According to ML-r2SCAN, the (110) surface of BeTiN2 [Pna21] (from the bulk band edges) has an E_vac − E_VBM of 5.41 eV.

According to ML-r²SCAN+U, the La_Mo + Mo_La antisite pair in La3MoO7 [P2_12_12_1] (charge: 0) has an antisite pair formation energy (nearby sites) of 2.59 eV.